Machine-learning estimates for real and hypothetical materials (not calculations)

Calculations on the trigonal CaMg$_{2}$As$_{2}$ (0001)/rhombohedral Ga$_{2}$O$_{3}$ (10$\bar{1}$1) heterointerface with ML-r²SCAN+rVV10 with HSE06 band edges yield a valence offset (film less substrate) of 3.65 eV.